# Values estimated by a neural network for possibly hypothetical materials

GaScY (space group P-62m); ML-DFT (r2SCAN); 400–700 nm absorption cross section per volume of a sphere in water in the small-particle limit: 20.5 μm²/μm³
MgTi8MnSn2N4 (space group P-4m2); ML-DFT (r2SCAN); 400–700 nm absorption cross section per volume of a sphere in water in the small-particle limit: 15.8 μm²/μm³
In2PdMn (space group Fm-3m); ML-DFT (r2SCAN); 400–700 nm absorption cross section per volume of a sphere in water in the small-particle limit: 18.0 μm²/μm³
Co12BaB6 (space group P-62c); ML-DFT (r2SCAN); 400–700 nm absorption cross section per volume of a sphere in water in the small-particle limit: 15.2 μm²/μm³
Co5AgS8 (space group F-43m); ML-DFT (r2SCAN); 400–700 nm absorption cross section per volume of a sphere in water in the small-particle limit: 15.3 μm²/μm³
Ag4Cu5Zn6Tm3 (space group C2/m); ML-DFT (r2SCAN); 400–700 nm absorption cross section per volume of a sphere in water in the small-particle limit: 25.4 μm²/μm³
Pt5Sc4Si (space group P4/mmm); ML-DFT (r2SCAN); 400–700 nm absorption cross section per volume of a sphere in water in the small-particle limit: 24.2 μm²/μm³
Rh8NiGaZnMg (space group P63mc); ML-DFT (r2SCAN); 400–700 nm absorption cross section per volume of a sphere in water in the small-particle limit: 11.8 μm²/μm³
In2CaBaAs2 (space group Cmmm); ML-r²SCAN+rVV10; 400–700 nm absorption cross section per volume of a sphere in water in the small-particle limit: 9.4 μm²/μm³
RuOsIr2Y2 (space group F-43m); ML-DFT (r2SCAN); 400–700 nm absorption cross section per volume of a sphere in water in the small-particle limit: 11.0 μm²/μm³
Sc4Zr3 (space group I4/mmm); ML-DFT (r2SCAN); 400–700 nm absorption cross section per volume of a sphere in water in the small-particle limit: 19.7 μm²/μm³
Au4Y2GeSi3 (space group P-4m2); ML-DFT (r2SCAN); 400–700 nm absorption cross section per volume of a sphere in water in the small-particle limit: 13.4 μm²/μm³